Rough figures, taken from calculations and perturbed at random.

The approximate r2SCAN number for the vacancy formation energy of vacancy-assisted diffusion of substitutional Mo on Pt sites in fcc platinum (Fm-3m) is 0.64 eV.
Checked the approximate r2SCAN transition level above valence band (+1/0) for the Oᵢ-Ti_Si associate in 4H-silicon carbide (P6₃mc) and got -0.1 eV.
System: Te in place of As or P at the interface of In0.5Ga0.5P on GaAs(001) (1.56×10¹⁴ per cm²); functional: approximate HSE06; segregation energy (from the interior of In0.5Ga0.5P): -0.02 eV.
For the hole barrier from the first layer into the second for the InAlAs (25% In)/InGaP (81.25% In) heterojunction, pseudomorphic on InP(001), the approximate HSE06+SOC value is about -0.1 eV.
Approximate r2SCAN predicts the migration barrier (along [0 0 1]) for migration of the Ta interstitial in ordered ferroelectric HZO (Pc, charge state +2, unpaired electrons: 1) to be 2.34 eV.
With approximate r2SCAN, the transition level above valence band (+3/+2) for the N_O-Ga_Al associate in α-alumina (R-3c) is about 0.25 eV.
